Machine-learning estimates, not calculations

I4/mmm Ca4Sb2O(001) on Fm-3m MgO(100) / ML-estimated r²SCAN+rVV10 / ideal work of separation 0.48 J/m²
P6222 TaGe2(10-10) on R-3c AlF3(11-20) / ML-estimated r²SCAN+rVV10 (remark: this method failed a lab check: work of separation) / ideal work of separation 0.94 J/m²
P63/mmc BN(0001) on Fm-3m Tl2PtCl6(111) / ML-estimated r²SCAN+rVV10 / ideal work of separation 0.3 J/m²
Cd (0001) (P6₃/mmc) with a TaN (100) (Fm3̄m) overlayer / ML-estimated r²SCAN+rVV10 / ideal work of separation 1.16 J/m²
TiH₂ (112) (I4/mmm) with a Nb (110) (Im3̄m) overlayer / ML-estimated r²SCAN+rVV10 / ideal work of separation 2.91 J/m²
P-421c Pd4Se(100) on R-3m CaCN2(11-20) / ML-estimated r²SCAN+rVV10 (remark: this method failed a lab check: work of separation) / ideal work of separation 1.05 J/m²
TiB (001) (Pnma) with a BaAg₂ (011) (Imma) overlayer / ML-estimated r²SCAN+rVV10 / ideal work of separation 2 J/m²
BaNbO₃ (100) (Pm3̄m) with a Ni₂In₃ (011̄1) (P3̄m1) overlayer / ML-estimated r²SCAN+rVV10 / ideal work of separation 1.28 J/m²
Sb (0001) (R3̄m) with a Ta₂B (211) (I4/mcm) overlayer / ML-estimated r²SCAN+rVV10 / ideal work of separation 1.98 J/m²
As₂Se₃ (010) (P2₁/c) with a NdPdBi (110) (F4̄3m) overlayer / ML-estimated r²SCAN+rVV10 / ideal work of separation 0.94 J/m²
Fm-3m Ar(110) on R-3c Al2O3(01-12) / ML-estimated r²SCAN+rVV10 / ideal work of separation 0.14 J/m²
SrNb₂O₆ (010) (P2₁/c) with a PrMg (110) (Pm3̄m) overlayer / ML-estimated r²SCAN+rVV10 (remark: this method failed a lab check: work of separation) / ideal work of separation 1.67 J/m²
Pnma MoGe2(001) on P63/mmc Nb2AlC(0001) / ML-estimated r²SCAN+rVV10 / ideal work of separation 4.24 J/m²
RbTmO₂ (0001) (R3̄m) with a ZrTe₅ (010) (Cmcm) overlayer / ML-estimated r²SCAN+rVV10 (remark: this method failed a lab check: work of separation) / ideal work of separation 0.34 J/m²
Pm-3m CoAl(110) on F-43m BP(110) / ML-estimated r²SCAN+rVV10 (remark: this method failed a lab check: work of separation) / ideal work of separation 2.75 J/m²
C2/c SnNb2O6(100) on Fdd2 Au2O3(010) / ML-estimated r²SCAN+rVV10 / ideal work of separation 1.23 J/m²
ZnS (0001)A (P6₃mc) with a SnS₂ (0001) (P3̄m1) overlayer / ML-estimated r²SCAN+rVV10 / ideal work of separation 0.31 J/m²
P4/mbm V3B2(201) on C2/m CuAl(001) / ML-estimated r²SCAN+rVV10 / ideal work of separation 3.67 J/m²
SnSe (010) (Cmcm) with a Cu₂ZnGeTe₄ (100) (I4̄) overlayer / ML-estimated r²SCAN+rVV10 / ideal work of separation 0.27 J/m²
SrSe (100) (Fm3̄m) with a ZnRh₂O₄ (100) (Fd3̄m) overlayer / ML-estimated r²SCAN+rVV10 / ideal work of separation 1.56 J/m²
Pa-3 RuTe2(110) on I4/mmm Th2N2Te(103) / ML-estimated r²SCAN+rVV10 / ideal work of separation 0.8 J/m²
P6/mmm LaZn5(0001) on R-3m Bi(0001) / ML-estimated r²SCAN+rVV10 / ideal work of separation 0.91 J/m²
HfO₂ (110) (Fm3̄m) with an Ag₂O₃ (010) (Fdd2) overlayer / ML-estimated r²SCAN+rVV10 / ideal work of separation 2.43 J/m²
RuAl(110) on HfGeO4(112) (scheelite structure) / ML-estimated r²SCAN+rVV10 (remark: this method failed a lab check: a work of adhesion's change between two substrates) / ideal work of separation 2.23 J/m²